Machine-learning estimates, not calculations

According to estimated r2SCAN+rVV10, P6/mmm LaCu2(0001) on Pm-3m FeRh(111) has a separation work of 3.57 J/m². According to estimated r2SCAN+rVV10, CsAu(110) (Pm-3m) on a CaS(100) (Fm-3m) substrate has a separation work of 0.47 J/m². At the estimated r2SCAN+rVV10 level, TiSi(210) (Pnma) on a SrPd5(11-21) (P6/mmm) substrate shows a separation work of 3.13 J/m². According to estimated r2SCAN+rVV10, I41md NbP(001) on Pm-3m ZrIr3(100) has a separation work of 5.52 J/m².